Calculated results with some random noise added

c-Si, extra Cr atom between lattice sites as a nearest neighbour of Ga occupying one Si site by approximate HSE06 => binding energy (attraction positive) for Ga_Si(-1) + Cr_i(+1) + h⁺ → Ga_Si–Cr_i(+1) 0.13 eV
HfO2 in Pca21, H interstitial next to substitutional Sr on the Hf site by approximate HSE06 (remark: the host may rearrange around Sr_Hf–H_i(+2); the host may rearrange around Sr_Hf(+1)) => binding energy of the complex formed via Sr_Hf(+1) + H_i(+1) → Sr_Hf–H_i(+2) -0.25 eV
zinc-blende SiGe, P substituting for Ge with one P atom in place of a host Si atom as its nearest neighbour, an ordered alloy by approximate HSE06 (remark: P_Ge–P_Si(+2) can rearrange into a lower defect; P_Ge–P_Si can rearrange into a lower defect) => +2/+1 transition level relative to the CBM (downward) 0.81 eV
LaAlO3 in R-3c, Cu migration by the interstitial mechanism, rhombohedral, charge +1 by approximate r2SCAN => migration enthalpy (in all three dimensions) 1.28 eV
α-Al2O3, C on Al's site next to C on Al's site by approximate HSE06 => ε(+3/+2) above the valence band maximum -0.01 eV
beta-Ga2O3, Be on Ga's site next to Li on Ga's site by approximate HSE06 (remark: the host may rearrange around Be_Ga–Li_Ga(+2)) => fixed-charge binding energy for Be_Ga(+1) + Li_Ga(+1) → Be_Ga–Li_Ga(+2) 0.4 eV
BN in F-43m, -3 state of In_B with a neighbouring V_B, zinc-blende by approximate r2SCAN => long-range migration barrier (in all three dimensions) 3.34 eV
monoclinic ZrO2 in P21/c, Ca_Zr substitutional defect in the first coordination shell of one Al atom in place of a host Zr atom by approximate HSE06 (remark: the host may rearrange around Al_Zr–Ca_Zr(-1); the host may rearrange around Ca_Zr(0)) => binding energy associated with Al_Zr(-1) + Ca_Zr(0) → Al_Zr–Ca_Zr(-1) 1.05 eV